Surrogate-model predictions

formula  symmetry  system  theory  result
zinc-blende InP  F-43m  B on In's site next to Mg on In's site  estimated DFT-HSE06  E_bind ((B_In–Mg_In)′ formed from B_In^{×} + Mg_In′, positive means attraction) 0.02 eV
m-HfO2  -  F_i-N_i  ML-predicted DFT-HSE06  E_bind ((F_i–N_i)^{•} formed from F_i′ + N_i^{••}, positive means attraction) 1.26 eV
α-quartz SiO2  P3_221  Cd_Si-Ga_Si  ML-predicted DFT-HSE06  E_bind ((Cd_Si–Ga_Si)′′′ formed from Cd_Si′′ + Ga_Si′, positive means attraction) -2 eV
cubic Y2O3  Ia-3  Hf on Y's site next to interstitial Fe  ML-DFT-HSE06  E_bind (neutral pair from neutral constituents, positive means attraction) 0.39 eV
bixbyite In2O3  -  Li_In-S_O  ML-estimated DFT-HSE06  E_bind ((Li_In–S_O)′′ formed from Li_In′′ + S_O^{×}, positive means attraction) 0.78 eV
4H-SiC  -  Mg_Si-Zn_C  estimated DFT-HSE06  E_bind ((Mg_Si–Zn_C)′′ formed from Mg_Si′′ + Zn_C^{×}, positive means attraction) 0.88 eV
α-Al2O3  R-3c  interstitial hydrogen atom adjacent to an interstitial vanadium atom  surrogate DFT-HSE06  E_bind ((H_i–vanadium_i)′ formed from H_i′ + vanadium_i^{×}, positive means attraction) 1.01 eV
A-La2O3  -  C_La-V_O  surrogate DFT-HSE06  E_bind (EF at the CBM, positive means attraction) 0.73 eV
CaF2  Fm-3m  Li_i-N_i  estimated DFT-HSE06  E_bind ((Li_i–N_i)^{×} formed from Li_i^{•} + N_i′, positive means attraction) 0.95 eV
wurtzite GaN  P6_3mc  Li_Ga-Ga_i  ML-predicted DFT-HSE06  E_bind ((Li_Ga–Ga_i)^{•} formed from Li_Ga′′ + Ga_i^{•••}, positive means attraction) 5.58 eV
cubic GaAs  -  V_As-Li_i  ML-estimated DFT-HSE06  E_bind ((V_As–Li_i)^{••} formed from V_As^{•} + Li_i^{•}, positive means attraction) 0.24 eV
MgO  Fm-3m  Al on Mg's site next to Sn on Mg's site  surrogate DFT-HSE06  E_bind ((Al_Mg–Sn_Mg)′ formed from Al_Mg^{•} + Sn_Mg′ + e⁻, positive means attraction) 0.89 eV
monoclinic Ga2O3  -  La_Ga-Mo_Ga  ML-estimated DFT-HSE06  E_bind ((La_Ga–Mo_Ga)^{••} formed from La_Ga^{×} + Mo_Ga^{••}, positive means attraction) 0.09 eV
InGaZnO4  P2/m  Li_Ga-Mg_Zn, ordered alloy  estimated DFT-HSE06  E_bind ((Li_Ga–Mg_Zn)′ formed from Li_Ga′ + Mg_Zn^{×}, positive means attraction) 0.05 eV
zinc-blende ZnTe  -  Sc_Zn-V_Te  estimated DFT-HSE06  E_bind ((Sc_Zn–V_Te)^{•••} formed from Sc_Zn^{•} + V_Te^{••}, positive means attraction) -0.51 eV
rhombohedral LaAlO3  R-3c  N_O-Si_Al  ML-estimated DFT-HSE06  E_bind (EF at the CBM, positive means attraction) 0.48 eV